Task: estimate the ML-r2SCAN with HSE06 band edges result for a Ni vacancy (VNi) in nickel sulphide (NiS) in P42/mmc, #131 (in the growth that favours it most) (remark: further charges may be stable).
Answer: ΔHf (EF = E_VBM + Eg/2) 1.27 eV

Q: What does an ML model of the study of a defect (r2SCAN, against HSE06's band edges) give for S-site O (OS) in CuBe2GaS4 in I-42m, #121 (remark: further charges may be stable)?
A: The defect formation energy (DFE) with EF at the center of the band gap, under defect-favoring growth conditions is 1.71 eV.

Q: What does ML-r2SCAN+rVV10 with HSE06 band edges give for a Ga-on-Se antisite defect (GaSe) in Ga4SnSe7 in Pc, #7 (in the growth that favours it most) (remark: further charges may be stable)?
A: The ΔHf (EF = E_VBM + Eg/2) is 2.10 eV.

Task: estimate the ML model of the study of a defect (r2SCAN, against HSE06's band edges) result for Cu-site Mg (MgCu) in bismuth copper oxysulfide (BiCuOS) in P4/nmm, #129 (remark: further charges may be stable).
Answer: defect formation energy (DFE) with EF at the center of the band gap, under defect-favoring growth conditions 1.65 eV

Task: estimate the ML-r2SCAN with HSE06 band edges result for an O vacancy (VO) in C10H18CaO5 in P-1, #2 (in the growth that favours it most) (remark: further charges may be stable).
Answer: ΔHf (EF = E_VBM + Eg/2) 1.51 eV

Q: What does ML-r2SCAN with HSE06 band edges give for N on Ge's site in Ge5B11 in P1 (in the growth that favours it most) (remark: further charges may be stable)?
A: The ΔHf (EF = E_VBM + Eg/2) is 4.05 eV.

Q: What does ML-r2SCAN with HSE06 band edges give for a Cd vacancy (VCd) in Cd5Si21Ge2AsP9 in P31, #144 (in the growth that favours it most) (remark: further charges may be stable)?
A: The ΔHf (EF = E_VBM + Eg/2) is 1.25 eV.

Q: What does ML-r2SCAN with HSE06 band edges give for a Ta-on-Ga antisite defect (TaGa) in gallium orthotantalate (GaTaO4) in Cmcm, #63 (in the growth that favours it most) (remark: further charges may be stable)?
A: The ΔHf (EF = E_VBM + Eg/2) is -1.21 eV.

Q: What does an ML model of the study of a defect (r2SCAN, against HSE06's band edges) give for interstitial H (H_{i}) in ordered Ga1.75Al0.25O3 in P-1, #2 (remark: further charges may be stable)?
A: The defect formation energy (DFE) with EF at the center of the band gap, under defect-favoring growth conditions is 0.18 eV.

Task: estimate the ML-r2SCAN with HSE06 band edges result for a Pb self-interstitial (Pb_{i}) in lead niobate (PbNb2O6) in Pbam, #55 (in the growth that favours it most) (remark: further charges may be stable).
Answer: ΔHf (EF = E_VBM + Eg/2) 1.17 eV

Task: estimate the ML model of the study of a defect (r2SCAN, against HSE06's band edges) result for interstitial H in SrPbO3 in Pnma (remark: further charges may be stable).
Answer: defect formation energy (DFE) with EF at the center of the band gap, under defect-favoring growth conditions -0.19 eV

Q: What does an ML model of the study of a defect (r2SCAN, against HSE06's band edges) give for Ga-site Zn (ZnGa) in gallium mononitride (GaN) in P63mc, #186 (remark: further charges may be stable)?
A: The defect formation energy (DFE) with EF at the center of the band gap, under defect-favoring growth conditions is 1.54 eV.